Formula & Space group & Functional & Remark & Result \\
\hline
monoclinic Cs$_{2}$InCuP$_{4}$O$_{12}$ & C2/c, No. 15 & ML-r²SCAN & - & conduction-band effective mass 0.82 mₑ \\
tetragonal InCu$_{6}$SnSe$_{8}$ & I$\bar{4}$2m, No. 121 & ML-r²SCAN & - & estimated bandgap energy 0.00 eV \\
amorphous SiO$_{2}$/HfO$_{2}$ with a dipole layer of Tl oxide & - & ML-r²SCAN & a learned potential made the glass; this method failed a lab check; the HfO2 is largely crystalline & ΔV$_{T}$ -1.157 V \\
film of Ti$_{5}$Al$_{2}$C$_{3}$(0001) on Ge$_{4}$As$_{2}$Te$_{7}$(0001) & - & ML-r2SCAN+rVV10 with HSE06 band edges & this method failed a lab check & electron injection barrier -0.08 eV \\
6H-SiC(000$\bar{1}$) with a ZrRu overlayer & - & ML-r2SCAN with HSE06 band edges & this method failed a lab check & electron injection barrier 1.60 eV \\
orthorhombic Lu$_{3}$Cr$_{2}$Si$_{3}$(132) surface & Cmcm, No. 63 & ML-r²SCAN & - & workfunction 3.69 eV \\
film of Au(100) on LaOS(201) & - & ML-r2SCAN+rVV10 with HSE06 band edges & this method failed a lab check & electron injection barrier 1.70 eV \\
Ti4PdBi6 & P-62m & ML-r²SCAN & - & estimated bandgap energy 0.00 eV \\